Estimated by a model fitted to DFT

surrogate HSE06 run on corundum (Al2O3), 1NN complex of the Mn_i defect with one Be atom in place of a host Al atom finished: binding energy of the pair in charge state -1 = 0.55 eV
surrogate HSE06 run on monoclinic HfO2, substitutional N on the O sublattice diffusing with a O vacancy in charge state +1 finished: migration barrier = 2.36 eV